Estimates for ideal, clean interfaces

When Im-3m Cr(100) on P6/mmm VB2(10-12) is calculated with ML-predicted r²SCAN+rVV10, the work of separation is 4.79 J/m².